Predictions of a model fitted to DFT for materials that may not exist (not first-principles results)

ML-r2SCAN gives PtMgAsO₆ (P-31c) a modulus of rigidity of 77 GPa.
ML-r2SCAN predicts that CaBa₂SbO₆ (P2₁/c) has a modulus of rigidity of 47.2 GPa.
ML-r2SCAN predicts that Pd₂Ag₅In₂Sc₂La₄ (Fmm2) has a modulus of rigidity of 21.2 GPa.
ML-r2SCAN gives HgCr₄ZrMgLi₃ (F-43m) a modulus of rigidity of 35.8 GPa.
ML-r2SCAN predicts that Sc₁₀CsO₁₂ (P-3) has a modulus of rigidity of 66 GPa.
ML-r2SCAN gives Sn₄AuNi₃Y₂ (Cm) a modulus of rigidity of 34.5 GPa.
ML-r2SCAN gives Pt₃Zr (Pm-3m) a modulus of rigidity of 106 GPa.
ML-r2SCAN+U gives ZrV2Ga6Mo2O18 (R-3m) a modulus of rigidity of 89 GPa.